a-Ge25.2Al9.8O65 was studied in ML-r2SCAN with HSE06's shift (remark: a learned potential made the glass; this method failed a lab check), where its refractive index at a wavelength of 633 nm equals 1.67.

Within ML-r2SCAN meta-GGA, Gd3Al7 intermetallic (P21/c) is found to have an electronic DOS at the Fermi energy of 0.39 per eV per atom.

CsLiSnS2 (cesium lithium tin sulfide) (C2/m) was studied in ML-r2SCAN+rVV10, where its splitting of the top two valence bands equals 0.31 eV.

FrRb3CrWF12 (P-1) was studied in ML-HSE06 hybrid DFT, where its estimated E_g (direct) equals 2.8 eV.